## monoclinic SmCdB5O10 (#14)
ML-DFT (r2SCAN) results
bulk modulus B: 147 GPa

## Zr19Zn2C12O4 (Immm)
ML-r²SCAN, quasi-harmonic to first order results
r²SCAN orientation-averaged coefficient of linear thermal expansion at room temperature: 6.7 ppm/K

## Na3Sr2LiSn2O8 (P1)
ML-DFT (r2SCAN) results
static k value: 11.6

## tetragonal NaCd2Bi2 (#129), (112)-oriented surface
ML-RPBE results
O adsorption energy (RPBE): 0.81 eV

## monoclinic Ag2Cd3P10 (#5)
ML-hybrid DFT (HSE06) results
estimated energy gap: 1.52 eV

## orthorhombic ZnSn2O5 (#63), Sb_Sn center
ML-hybrid DFT (HSE06) results
remark: further charges may be stable
trap level E_t − E_v (+1/0): 2.76 eV

## amorphous Tm0.8Ta0.2O1.03N0.44/InAs heterojunction
ML-r²SCAN with hybrid band edges results
remark: a learned potential made the glass; this method failed a lab check; 4f levels left out
conduction band discontinuity ΔE_c (positive if higher in Tm0.8Ta0.2O1.03N0.44): 2.77 eV

## amorphous germanium-antimony-tellurium-sulfur (23 at.% Ge, 17 at.% Sb, 52 at.% Te and 8 at.% S)
ML-r²SCAN+rVV10 results
remark: a learned potential made the glass
energy of formation from the elements: 0.01 eV/atom

## hexagonal AlBeNi3 (#175)
ML-DFT (r2SCAN) results
ΔE_f: -0.38 eV/atom

## AlGaP (93.75% Al)/AlGaP (12.5% Al) heterojunction on a (001) Al0.8125Ga0.1875P substrate
ML-HSE06+SOC results
remark: this method failed a lab check
valence band discontinuity ΔE_v (positive if higher in Al0.9375Ga0.0625P): -0.50 eV

## CaY12O19 (P63mc)
ML-DFT (r2SCAN) results
electron effective mass m*: 0.73 m0

## tetragonal SrHgSbF (#129), (101)-oriented surface, from the bulk band edges
ML-DFT (r2SCAN) results
E_vac − E_VBM: 3.67 eV

## orthorhombic ordered Ba0.375Ca2.625InN3 (#34), V_In center, growth conditions most conducive to defect formation
ML-r²SCAN with HSE06 band edges results
remark: further charges may be stable
formation energy with the Fermi level at midgap: 2.73 eV

## amorphous germanium-arsenic-antimony-tellurium (21 at.% Ge, 9 at.% As, 31 at.% Sb and 39 at.% Te)
ML-r²SCAN with HSE06's shift results
remark: a learned potential made the glass; this method failed a lab check
estimated optical gap E_opt from Tauc extrapolation: 0.40 eV

## orthorhombic Fe2WSe6 (#60), (010)-oriented surface
ML-r²SCAN+U results
surface energy σ: 0.15 J/m^2

## monoclinic Sr2LaSb2 (#12), (010)-oriented surface
ML-r²SCAN+rVV10 results
work function Φ: 3.07 eV

## amorphous Si1O1.22N0.52 on monolayer WSe2
ML-r²SCAN with hybrid band edges results
remark: a learned potential made the glass; this method failed a lab check
conduction band discontinuity ΔE_c (positive if higher in Si1O1.22N0.52): 1.93 eV

## rhombohedral CaGdTiNbO6 (#146)
ML-hybrid DFT (HSE06) results
remark: without LO-TO splitting
highest Γ-point phonon frequency: 749 cm⁻¹

## MnSe bilayer
ML-r²SCAN+rVV10 results
remark: this method failed a lab check
interlayer separation energy: 0.350 J/m^2

## orthorhombic Ga4FeIr (#38)
ML-DFT (r2SCAN) results
ħω_p: 2.62 eV

## Hf(0001)/GeSe monolayer junction
ML-r²SCAN+rVV10 with HSE06 band edges results
remark: this method failed a lab check
Schottky barrier Φ_n: 1.15 eV

## tetragonal CaLaAlO4 (#107)
ML-DFT (r2SCAN) results
electron effective mass m*: 0.62 m0

## Ru(0001) bonded to K2NiF4-type Sr2TiO4(001)
ML-r²SCAN+rVV10 results
remark: this method failed a lab check
work of separation (WoS): 1.03 J/m^2

## trigonal BiBr3 (#162)
ML-r²SCAN and r²SCAN+rVV10 results
static k value: 11.5

## β-PbF2(111) with a fluorite-type NiSi2(110) overlayer
ML-r²SCAN+rVV10 with HSE06 band edges results
remark: this method failed a lab check
Schottky barrier Φ_n: 1.81 eV

## tetragonal Mg5Sc3 (#130), (100)-oriented surface
ML-DFT (r2SCAN) results
work function Φ: 3.39 eV

## Sb(0001)/SnS2 monolayer junction
ML-r²SCAN+rVV10 results
W_ad (unrelaxed): 0.28 J/m^2

## nickel containing dissolved phosphorus at 850 kelvin
ML-DFT (r2SCAN) results
Gibbs free energy of grain boundary segregation: -1.01 eV

## hexagonal Zr2B2Bi (#187)
ML-DFT (r2SCAN) results
estimated energy gap: 0.00 eV

## cubic AgGaCr4S8 (#216)
ML-r²SCAN+rVV10 results
hole effective mass m_h*: 2.81 m0

## tetragonal MgZnSn (#141)
ML-DFT (r2SCAN) results
direction-averaged coefficient of linear thermal expansion (CLTE) at room temperature: 21.0 ppm/K

## a-SiO2/(Al,Mg)O_x/a-HfO2 (Al:Mg = 75:25 in the interlayer)
ML-DFT (r2SCAN) results
remark: a learned potential made the glass; this method failed a lab check; the HfO2 is largely crystalline
change in threshold voltage: 0.013 V